At the ML-r²SCAN level, Fe61Sn23Ge16 metallic glass (remark: a learned potential made the glass) shows a ΔEf of 0.2 eV atom⁻¹.

At the ML-r2SCAN+rVV10 level, a-In53S29Te18 (remark: a learned potential made the glass) shows a ΔEf of -0.4 eV atom⁻¹.

According to ML-r2SCAN+rVV10, amorphous In37Mg25W19Sn19 oxide (remark: a learned potential made the glass) has a ΔEf of -2.1 eV atom⁻¹.

At the ML-r2SCAN+rVV10 level, amorphous 80SnO2–11.1In2O3–8.9MgO (mol%) (remark: a learned potential made the glass) shows a ΔEf of -1.8 eV atom⁻¹.

According to ML-r2SCAN+rVV10, a-Ge35Zn19Sb46 (remark: a learned potential made the glass) has a ΔEf of 0.1 eV atom⁻¹.

According to ML-r²SCAN, Ni62W31Nb7 metallic glass (remark: a learned potential made the glass) has a ΔEf of 0.1 eV atom⁻¹.

According to ML-r2SCAN+rVV10, amorphous 29La2O3–42.6ZrO2–28.4CaO (mol%) (remark: a learned potential made the glass) has a ΔEf of -3.6 eV atom⁻¹.

At the ML-r2SCAN+rVV10 level, amorphous 76.5SiO2–14.8P2O5–8.6B2O3 (mol%) (remark: a learned potential made the glass) shows a ΔEf of -2.7 eV atom⁻¹.

At the ML-r²SCAN level, Co77Fe13B10 metallic glass (remark: a learned potential made the glass) shows a ΔEf of 0.1 eV atom⁻¹.

According to ML-r2SCAN+rVV10, amorphous 78HfO2–13.4Y2O3–8.5P2O5 (mol%) (remark: a learned potential made the glass) has a ΔEf of -3.6 eV atom⁻¹.

At the ML-r2SCAN+rVV10 level, a-Sb11S60Hf29 (remark: a learned potential made the glass) shows a ΔEf of -1.3 eV atom⁻¹.

According to ML-r2SCAN+rVV10, amorphous Si81Y13Mg6 oxynitride with 50% N (remark: a learned potential made the glass) has a ΔEf of -2.1 eV atom⁻¹.